Machine-learning estimates (not first-principles results)

[ML-r2SCAN meta-GGA] SrHfAg₂ intermetallic in P4/mmm, #123: minimum plasma energy ħω_p = 2.8 eV
[ML-r2SCAN meta-GGA] Ra₄SbPO in I4mm, #107: magnitude of d_h = 1.9 pC/N
[ML-r2SCAN+U] (011) RuLaSeO₆ surface in C2/c, #15, from the bulk band edges: electron affinity χ = 4.5 eV
[ML-r2SCAN meta-GGA] PdTi₃₅N₃₆ (palladium titanium nitride) in P4/mmm, #123: total solar absorptance of an opaque surface = 33 %
[ML-r2SCAN+U] Zn₃Mo₂O₇ (zinc molybdenum oxide) in Cmc2₁, #36: inverse volume compressibility = 196 GPa
[ML-r2SCAN+rVV10] Ra₄SbAsH₂ in P4/nmm, #129: ⟨ω_ph⟩ = 206 cm^-1
[ML-DFT (PBEsol)] CrSc₂₄Se₂₄S₂₃ in P1, #1: calculated density = 4.1 g/cc
[ML-r2SCAN meta-GGA] ZrPt4In in Cmcm: largest principal plasma frequency = 4.0 eV